# A fitted model's guesses for possibly hypothetical materials (not calculations)

Calculations on CrAsF$_4$ (Pmn2$_1$, #31) with ML-r2SCAN+U yield a highest spin moment in any atom-centred sphere of 2.57 μ_B.